Please note that all values here are machine-learned estimates of the indicated method's results, not actual calculations or measurements. Some random noise has been added.

We report the ML-estimated HSE06 binding energy (cost of moving the two defects far apart, all species neutral) for a pair of adjacent defects in germanium comprising the Pt_Ge substitutional defect and a single Zr interstitial as about 1.9 eV.
Checked the ML-estimated HSE06 binding energy (drop in energy from two distant neutral defects to one neutral pair) for interstitial Li next to Pt at an interstitial site in germanium and got 1.0 eV.
In this work, the binding energy (energy released when two neutral defects form a neutral pair) for the nearest-neighbour configuration of the Hf-on-Ge substitution and substitutional Cl on the Ge site in Ge at the ML-estimated HSE06 level is 2.6 eV.
ML-estimated HSE06 predicts the interstitial trapping energy for an extra Ag atom between lattice sites trapped by a vacancy whose nearest neighbours include four Mg in Ge (Fd-3m) (remark: all defects neutral) to be 3.0 eV.
Modelling a dopant-vacancy complex of composition Ga2V in Si after capturing an interstitial N atom with ML-estimated HSE06, one finds that the incremental binding energy (separate cluster and interstitial minus the combined complex, all neutral) is about 4.61 eV.
